monoclinic scandium orthotantalate [P2/c, monoclinic], Ta-site W | ML-DD-RSH-CAM (remark: further charges may be stable) | charge-state transition level (+1/0) referenced to the VBM 4.51 eV
melt-quenched amorphous Ge–Si–Se–S (23 at.% Ge, 10 at.% Si, 55 at.% Se and 12 at.% S) | ML-r2SCAN+D3 (remark: a learned potential made the glass) | predicted band gap excluding tail states 1.85 eV